Learned estimates of DFT results for materials that may not exist (not calculations)

We ran ML-r2SCAN on amorphous SiO2/HfO2 with an oxide layer of 50% La and 50% Nb, at 10.9×10¹⁴ cations/cm² (remark: a learned potential made the glass; this method failed a lab check; the HfO2 is largely crystalline) and found that its threshold shift is -0.374 V. We ran ML-r2SCAN on SiO$_{2}$/HfO$_{2}$ (amorphous, oxide dipole layer with Lu/Mg = 50/50) (remark: a learned potential made the glass; this method failed a lab check; the HfO2 is largely crystalline) and found that its threshold shift is -0.292 V. We ran ML-r2SCAN on amorphous SiO2/HfO2 with an oxide layer of 75% Li and 25% Y (remark: a learned potential made the glass; this method failed a lab check; the HfO2 is largely crystalline) and found that its threshold shift is -0.757 V. We ran ML-r2SCAN on SiO$_{2}$/HfO$_{2}$ (amorphous, oxide dipole layer with Ca/Gd = 75/25) (remark: a learned potential made the glass; this method failed a lab check; the HfO2 is largely crystalline) and found that its threshold shift is -0.781 V. When SiO$_{2}$/HfO$_{2}$ (amorphous, oxide dipole layer with Li/Zr = 75/25) is calculated with ML-r2SCAN (remark: a learned potential made the glass; this method failed a lab check; the HfO2 is largely crystalline), the threshold shift is -0.739 V. When SiO$_{2}$/HfO$_{2}$ (amorphous, oxide dipole layer with La/W = 50/50) is calculated with ML-r2SCAN (remark: a learned potential made the glass; this method failed a lab check; the HfO2 is largely crystalline), the threshold shift is -0.418 V. When SiO$_{2}$/HfO$_{2}$ (amorphous, oxide dipole layer with Na/Yb = 75/25) is calculated with ML-r2SCAN (remark: a learned potential made the glass; this method failed a lab check; the HfO2 is largely crystalline), the threshold shift is -1.336 V. We ran ML-r2SCAN on a-SiO$_{2}$/a-HfO$_{2}$ (oxide layer: 50% Ca + 50% Ti, 10.9×10¹⁴ cations/cm²) (remark: a learned potential made the glass; this method failed a lab check; the HfO2 is largely crystalline) and found that its threshold shift is -0.442 V.